ML estimates for known or invented materials.

ML-r²SCAN run on BiCaBa4 [P4/mmm] finished: localised surface plasmon Q factor (−ε_1/ε_2) for 633 nm light = 0.10
ML-r²SCAN run on Ga3Te2 [R-3m] finished: localised surface plasmon Q factor (−ε_1/ε_2) for 633 nm light = 0.13
ML-r²SCAN run on AgTc4Fe8In3 [I4/mmm] finished: localised surface plasmon Q factor (−ε_1/ε_2) for 633 nm light = 0.10
ML-r²SCAN run on Y3MgSc9Si3Sn2Bi6 [C2/c] finished: localised surface plasmon Q factor (−ε_1/ε_2) for 633 nm light = 0.00
ML-r²SCAN run on Ga3AuZn3 [Cmcm] finished: localised surface plasmon Q factor (−ε_1/ε_2) for 633 nm light = 1.01
ML-r²SCAN run on Tc2Au [Pnma] finished: localised surface plasmon Q factor (−ε_1/ε_2) for 633 nm light = 0.07
ML-r²SCAN run on Ba3P7Fe4 [C2/m] finished: localised surface plasmon Q factor (−ε_1/ε_2) for 633 nm light = 0.00
ML-r²SCAN run on Zn28Hf [I-43m] finished: localised surface plasmon Q factor (−ε_1/ε_2) for 633 nm light = 0.38
ML-r²SCAN run on Sn3AuCu4Ba2 [P-4m2] finished: localised surface plasmon Q factor (−ε_1/ε_2) for 633 nm light = 0.41
ML-r²SCAN run on Y5PdCu4 [P4/mmm] finished: localised surface plasmon Q factor (−ε_1/ε_2) for 633 nm light = 0.61
ML-r²SCAN run on SrV3InCu5Pt [Pmm2] finished: localised surface plasmon Q factor (−ε_1/ε_2) for 633 nm light = 0.08
ML-r²SCAN run on Ga3La2Ca [P4/mmm] finished: localised surface plasmon Q factor (−ε_1/ε_2) for 633 nm light = 0.24
ML-r²SCAN run on Ru2CuFe4V6Ca3 [I4/mmm] finished: localised surface plasmon Q factor (−ε_1/ε_2) for 633 nm light = 0.03
ML-r²SCAN run on PdBSb2 [P-3m1] finished: localised surface plasmon Q factor (−ε_1/ε_2) for 633 nm light = 0.47
ML-r²SCAN run on GaNbHf2 [P4/mmm] finished: localised surface plasmon Q factor (−ε_1/ε_2) for 633 nm light = 0.01
ML-r²SCAN run on Pb2Ag2Mg3 [C2/m] finished: localised surface plasmon Q factor (−ε_1/ε_2) for 633 nm light = 0.39
ML-r²SCAN run on Ag20U3Si6 [Fm-3m] finished: localised surface plasmon Q factor (−ε_1/ε_2) for 633 nm light = 0.25
ML-r²SCAN run on In3BaGe [I4mm] finished: localised surface plasmon Q factor (−ε_1/ε_2) for 633 nm light = 0.06
ML-r²SCAN run on Ga6AgIr [P4/mmm] finished: localised surface plasmon Q factor (−ε_1/ε_2) for 633 nm light = 0.34
ML-r²SCAN run on Pt4Pd2CuGa4Ca2 [Aea2] finished: localised surface plasmon Q factor (−ε_1/ε_2) for 633 nm light = 0.51
ML-r²SCAN run on Pd3Ir4Ni9Co6 [Pmma] finished: localised surface plasmon Q factor (−ε_1/ε_2) for 633 nm light = 0.45
ML-r²SCAN run on Mg3Cd2Sn2 [C2/m] finished: localised surface plasmon Q factor (−ε_1/ε_2) for 633 nm light = 0.20
ML-r²SCAN run on Pd14AuAl [P4/mmm] finished: localised surface plasmon Q factor (−ε_1/ε_2) for 633 nm light = 0.81
ML-r²SCAN run on TaPaB4 [Pbam] finished: localised surface plasmon Q factor (−ε_1/ε_2) for 633 nm light = 0.01